Learned estimates of DFT results for possibly hypothetical materials (not first-principles results).

RuSc/a-SiO2 interface by ML-DFT-r2SCAN (remark: a learned potential made the glass; this method failed a lab check) => effective workfunction Φ_eff 3.46 eV
BaSr3B8S16 [P222], temperature: 300 by ML-DFT-r2SCAN => r2SCAN-BTE orientationally averaged lattice thermal conductivity at 300 K in the isotopically pure limit 1.02 W/(m·K)
MgBe3Te4 [I-42m] by ML-HSEsol => electronic dielectric constant 6.37
Ra(110) [Im-3m] on top of AlAsO4(0001) [P3121] by ML-r²SCAN+rVV10 with HSE06 band edges (remark: this method failed a lab check) => electron barrier height 0.58 eV
Cr3GdSi4 [Im-3m], (100) surface plane by ML-DFT-r2SCAN => E_vac − EF 3.65 eV
WB2(0001) [P63/mmc]/MgAl2O4(111) [Fd-3m] interface by ML-r²SCAN+rVV10 (remark: this method failed a lab check) => interfacial work of separation 2.99 J/m^2
Rb2NaGeF6 [C2/m] by ML-r²SCAN+U (remark: without LO-TO splitting) => highest-frequency Γ mode without LO–TO splitting 524 cm⁻¹
junction between β-Al1.25In0.5Ga0.25O3 and β-Al0.5In0.25Ga1.25O3, pseudomorphic on β-Ga2O3(010) by an ML model of a dielectric-dependent hybrid + SOC (remark: this method failed a lab check) => valence band offset of the first layer with respect to the second layer -0.24 eV
MgFe10Ge4B3 [Pnma] by ML-DFT-r2SCAN => average linear thermal expansion coefficient at 300 K 11.5 ppm/°C
K5Sr5Bi6P4 [Pmmm] by ML-r²SCAN+rVV10 => enthalpy of formation -0.80 eV per atom
amorphous titanium silicon yttrium oxide (Ti0.63Si0.33Y0.04O1.98) by ML-DFT-r2SCAN (remark: a learned potential made the glass) => total dielectric constant (electronic + ionic) 14.7
junction between AlAs and CdMgS (Cd content 75%), pseudomorphic on GaSb(001) by ML-HSE06 + SOC (remark: this method failed a lab check) => valence band offset of the first layer with respect to the second layer 1.24 eV
NH4RbSO4 [Pnma], (001) surface plane, from the bulk band edges by ML-DFT-r2SCAN => IP 6.37 eV
calcium pyroantimonate (Ca2Sb2O7) [Fd-3m], (100) surface plane by ML-DFT-r2SCAN => surface energy per unit area 1.82 J/m^2
BiMg2O2(TaO4) [Cmcm], (130) surface plane by ML-r²SCAN+rVV10 => IP 5.94 eV
Bi12GeO20(110) [I23] with a LaYO3(100) [Pnma] overlayer by ML-r²SCAN+rVV10 with HSE06 band edges => valence band offset of the film with respect to the substrate -0.41 eV
InGa7(BAs4O16)(AsO4)5 [P1], neutral O vacancy, O-rich by ML-r²SCAN+U => formation enthalpy 1.96 eV
La3TaO7(001) [Cmcm] with a Bi2O2Te(112) [I4/mmm] overlayer by ML-r²SCAN+rVV10 with HSE06 band edges => valence band offset of the film with respect to the substrate 2.12 eV
monoclinic double perovskite Sr2HoNbO6 by ML-DFT-r2SCAN => me* 0.91 m_e
BaSi6 [Cmcm] by ML-DFT-r2SCAN => electron-phonon resistivity at 300 K 29.5 μΩ·cm
BaPdZn4 [Pmma], (012) surface plane by ML-DFT-r2SCAN => E_vac − EF 3.22 eV
Ti5Si3N [P63/mcm], (11-22) surface plane by an ML model of the study of adsorption in HSE06 (starting from r²SCAN's structures) => E_ads of CO (HSE06) -2.42 eV
Co5Al2P [I4/mcm], (321) surface plane by ML-DFT-r2SCAN => E_vac − EF 4.56 eV
amorphous SiO2–HfO2 dielectric stack whose Gd–Pa–O interlayer contains 3.6×10¹⁴ cations per square centimetre (50% Gd and 50% Pa) by ML-DFT-r2SCAN (remark: a learned potential made the glass; this method failed a lab check; the HfO2 is largely crystalline) => threshold voltage shift ΔVth -0.219 V